## orthorhombic SrGeO2 (space group Pna21), 300 K
ML-r2SCAN results
k_L (no isotope scattering): 2.90 W m⁻¹ K⁻¹

## triclinic BaGeO2 (space group P-1)
ML-r2SCAN results
isotopically pure average lattice thermal conductivity at 300 K (r2SCAN, BTE): 1.70 W m⁻¹ K⁻¹

## tetragonal ordered AlAs0.5P0.5 (space group I-42d), temperature: 300
ML-r2SCAN results
isotopically pure average lattice thermal conductivity at 300 K (r2SCAN, BTE): 54 W m⁻¹ K⁻¹

## triclinic Bi3Zn8Te3SeS9 (space group P-1), 300 K
ML-r2SCAN results
k_L (no isotope scattering): 1.88 W m⁻¹ K⁻¹

## monoclinic TaYO4 (space group C2/c)
ML-r2SCAN results
isotopically pure average lattice thermal conductivity at 300 K (r2SCAN, BTE): 5.8 W m⁻¹ K⁻¹

## tetragonal MgCsAs (space group P4/nmm), 300 K
ML-r2SCAN results
k_L (no isotope scattering): 2.76 W m⁻¹ K⁻¹

## tetragonal BeSr2SbAs (space group I4122), 300 K
ML-r²SCAN+rVV10 results
k_L (no isotope scattering): 2.94 W m⁻¹ K⁻¹

## Rb2CBrNCl6 (space group C2/c), at 300 K
ML-r²SCAN+rVV10 results
k_L (no isotope scattering): 0.41 W m⁻¹ K⁻¹

## monoclinic Ga2CoF9 (space group C2/m), 300 K
ML-r²SCAN+U results
k_L (no isotope scattering): 6.3 W m⁻¹ K⁻¹

## orthorhombic In3AlCa2Ge2N8 (space group Pmn21), temperature: 300
ML-r²SCAN+rVV10 results
isotopically pure average lattice thermal conductivity at 300 K (r2SCAN, BTE): 14.6 W m⁻¹ K⁻¹

## cubic Rb2Se (space group Fm-3m), 300 K
ML-r²SCAN+rVV10 results
k_L (no isotope scattering): 2.46 W m⁻¹ K⁻¹

## triclinic AlNa2K3Ge2S8 (space group P1), 300 K
ML-r2SCAN results
k_L (no isotope scattering): 0.49 W m⁻¹ K⁻¹